Approximate values: calculated results with some random noise added.

Checked the approximate r2SCAN+rVV10 Wad (unrelaxed) for monolayer SnS on 1T-TaS2 and got 0.37 J/m^2.
Density functional theory with approximate HSE06+SOC puts the conduction band lineup (Al0.9375Ga0.0625P measured from Al0.125Ga0.875P) for the AlxGa1−xP (x = 0.125)/AlxGa1−xP (x = 0.9375) heterojunction (substrate: GaP(001)) at -0.26 eV.
The transfer energy from bulk Ge to bulk Si0.5Ge0.5 obtained with approximate HSE06 for interstitial H at the Si0.5Ge0.5/Ge(001) interface (1.55×10¹⁴ per cm²) (remark: the alloy is an ordered stand-in) is -0.27 eV.
Modelling the Ir Σ11(113) grain boundary with H at interstitial site 2 and P substituted at the tight site with approximate r2SCAN (VASP, on a learned potential's structure, coarse mesh), one finds that the segregation energy per defect is -0.5 eV.
Here the valence band lineup (BeTe measured from KLaS2) for a BeTe(110)/KLaS2(10-14) heterostructure is given by approximate r2SCAN+rVV10 with HSE06 band edges as 1.33 eV.
Method: approximate r2SCAN+rVV10 with HSE06 band edges; property: hole Schottky barrier; structure: a ZrRh3(110) contact on MgGeP2(110) (remark: this method failed a lab check: a barrier's change between two metals on one substrate); value: 1.14 eV.
At the approximate HSE06 level, the energy of an interstitial in InAs away from the interface, relative to the main interface site for an interstitial copper atom at the interface of InAs grown on (001)-oriented GaSb (1.33×10¹⁴ per cm²) is 0.02 eV.
The entry for the vacancy–niobium complex (V_{O}–Nb_{Zr}) in m-zirconium(IV) oxide records the approximate r2SCAN minimum energy found with respect to the nearest pair for charge +3 and defect–defect distance 3.96 Å as 0.17 eV.
For the valence band lineup (WSeTe measured from PtS2) for the 2D heterostructure PtS2/WSeTe (remark: this method failed a lab check: barrier for holes), the approximate r2SCAN+rVV10 with HSE06 band edges value is about 2.05 eV.
The segregation energy E_seg from the Si0.75Ge0.25 interior that approximate r2SCAN assigns to tin substituted for germanium or silicon at the interface of Si0.75Ge0.25 grown on Si(001) (0.42×10¹⁴ per cm²) (remark: the alloy is an ordered stand-in) is about -0.1 eV.
Approximate r2SCAN+rVV10 with HSE06 band edges predicts the electron Schottky barrier for monolayer SnSe on TaSe2 (remark: this method failed a lab check: a barrier's change between two contacts, against spectra) to be 1.59 eV.
Density functional theory with approximate HSE06 puts the pair binding energy (neutral pair from neutral constituents, > 0 is attractive) for Ca on Ga's site next to F on O's site in beta-Ga2O3 (C2/m) at about 4.2 eV.
With approximate HSE06, the partitioning energy (bulk Si minus bulk Si0.75Ge0.25) for the Si/Si0.75Ge0.25(001) heterojunction with Li incorporated interstitially at the interface (1.66×10¹⁴ per cm²) (remark: the alloy is an ordered stand-in) is about -0.02 eV.
System: P63/mmc BN(0001) on R-3 Te4O9(0001); functional: approximate r2SCAN+rVV10; ideal work of separation: 0.91 J/m^2.
This section concerns interstitial silicon diffusion in ordered ferroelectric Hf0.5Zr0.5O2 (q=+4), whose upper-bound migration energy Em parallel to the (0 1 0) plane in approximate r2SCAN is about 2.4 eV.
